Output of a DFT surrogate for materials that may not exist.

ML-HSE06+SOC run on InAs/CdSe heterojunction on a (001) In0.375Ga0.625Sb substrate (remark: this method failed a lab check) finished: electron barrier from InAs into CdSe = 0.41 eV
ML-r2SCAN+rVV10 run on 2H delafossite AgAlO2(10-10) on a cubic BaSnO3(110) substrate (remark: this method failed a lab check) finished: work of separation per unit area = 1.00 J/m²
ML-r²SCAN run on Zr4Ca2AsN3O4 (Pnn2) finished: electron band mass = 0.61 mₑ
ML-HSE06 run on Ta3CaSr2F21 (Cm), v_F (remark: further charges may be stable) finished: E(0/+1) - E_VBM = 6.80 eV
ML-r2SCAN with HSE06 band edges run on ScRh deposited on AlN(000-1) (remark: this method failed a lab check) finished: Schottky barrier to the conduction band = 2.50 eV
an ML model of a learned potential run on amorphous Sb17S56Se27 finished: dens. = 3.52 g/cc
ML-r²SCAN run on Pd2BaSbP (I4/mmm) finished: bulk resistivity at room temperature = 25.9 μΩ-cm
ML-HSE06 run on TiMn2Co3O9 (P23) finished: predicted Eg = 2.42 eV